Machine-learning estimates, not calculations

cubic Ti₂C(100) grown on orthorhombic Zn₂SnO₄(001) [spinel (100)] | ML-r2SCAN+rVV10 (remark: this method failed a lab check: work of separation) | work of separation W_sep: 3.4 J m-2